Surrogate-model predictions

Crystal; Space group; Case; Functional; Migration barrier [eV]
SiC; F-43m; I(C) diffusing via V(C), q = -1, 3C; ML-estimated HSE06; 4.83